ML-r2SCAN+rVV10 with HSE06 band edges gives the Cl_Se defect in La3Al2Se7 (P3) (growth conditions most conducive to defect formation) (remark: further charges may be stable) a formation energy with Fermi level in mid gap of 0.39 eV.
ML-r2SCAN+rVV10 gives Ba2GdCl7 (P2_1/c) (evaluated at temperature T = 300 K) an isotopically pure lattice thermal conductivity of 0.64 W/(m K).
ML-r²SCAN predicts that Fr2YbF6 (P-62m) has a shear modulus of 16.0 GPa.
ML-r²SCAN predicts that a (21-31) slab of PtSeS (R3c) has an ionization potential of 5.61 eV.
ML-HSE gives the Va_Hf defect in Hf3ThO8 (P-1) (remark: further charges may be stable) a transition level above valence band (+1/0) of 0.93 eV.
ML-HSE gives Se on Zn's site in HgZn3Se4 (I-42m) (remark: further charges may be stable) a transition level above valence band (+1/0) of 0.49 eV.
ML-r²SCAN predicts that TbVSi (Aem2) (remark: 4f levels left out) has a predicted band gap of 0.00 eV.
ML-r2SCAN with HSE06 band edges gives the Sr_i defect in SrO (Fm-3m) (growth conditions most conducive to defect formation) (remark: further charges may be stable) a formation energy with Fermi level in mid gap of 3.83 eV.
ML-r²SCAN gives Na3Tl3PdO8 (R-3m) (evaluated at temperature T = 300 K) an isotopically pure lattice thermal conductivity of 3.7 W/(m K).
ML-r²SCAN gives a (023) slab of BaCa2Ga (Cmcm) a surface energy of 0.48 J/m².
ML-r²SCAN gives a dilute Ti impurity in β-Co a heat of solution from its element of -0.80 eV.
ML-r2SCAN+rVV10 gives Ta(110) on LiCl(110) (rock salt structure) (remark: this method failed a lab check) a work of separation of 0.73 J/m².
ML-r²SCAN predicts that the interface between diiron phosphide and gallium antimonide (001) has an interface energy of 1.99 J/m².
ML-RPBE predicts that a (0001) slab of Ti3VC2Sb2 (P3m1) has an adsorption energy of S by RPBE of -2.12 eV.
ML-HSE gives LiAlSiO4 (Pna2_1) an electronic permittivity of 2.39.
ML-RPBE predicts that a (21-31) slab of CoNiSi2 (R3) has an adsorption energy of H by RPBE of -0.18 eV.
ML-r²SCAN gives Sc5Ta2Al3GaAg4 (P2_1/m) a bulk modulus of 100 GPa.
ML-r2SCAN+rVV10 gives Cs2RbAs2Cl9 (P4_2/m) a mean electron effective mass of 0.73 electron masses.
ML-HSE predicts that a (11-3) slab of Cs2VTe2Se (C2/m) (from the bulk band edges) has an ionization potential of 4.51 eV.
ML-HSE predicts that a (01-15) slab of BaC2O2N2 (R3c) (from the bulk band edges) has an ionization potential of 6.73 eV.
ML-r²SCAN gives La–Ti glass (78 at.% La and 22 at.% Ti) (remark: a learned potential made the glass; the modulus is about 15% above a fully relaxed glass's) a Young's modulus of 29.2 GPa.
ML-r2SCAN+rVV10 gives K2GeCl4 (I4/mmm) a hole mass of 0.204 m_e.
ML-r²SCAN gives NaHf2B5 (R-3m) a formation energy of -0.75 eV per atom.
ML-r2SCAN with HSE06 band edges predicts that the Va_O defect in KZn2(BO3)Br2 (R32) (growth conditions most conducive to defect formation) (remark: further charges may be stable) has a formation energy with Fermi level in mid gap of 1.89 eV.
ML-HSE gives LaAlAs2 (C2/c) a static dielectric constant of 23.0.
ML-HSE gives AgFe2Br8 (P2_1/c) a predicted band gap of 1.19 eV.
ML-r²SCAN predicts that the interface between manganese monosilicide and diamond(001) has an interface energy of 4.50 J/m².
ML-r²SCAN predicts that largely disordered BeRh on amorphous Al2O3 with 2 O/nm² between them (remark: a learned potential made the glass; this method failed a lab check) has an effective work function of 4.56 eV.
ML-r2SCAN+rVV10 with HSE06 band edges gives C2/c Cu6Sn5(110) on Pa-3 MgTe2(110) (remark: this method failed a lab check) an electron barrier of 0.85 eV.
ML-r²SCAN predicts that the (210) surface of AgAl4BSe8 (F-43m) has a surface energy of 0.27 J/m².
ML-r2SCAN+rVV10 predicts that SrSnSe2 (Pmn2_1) has a mean electron effective mass of 0.258 electron masses.
ML-r²SCAN predicts that ordered Ca2Mg0.5Zn0.5 (P4/mmm) has a predicted band gap of 0.00 eV.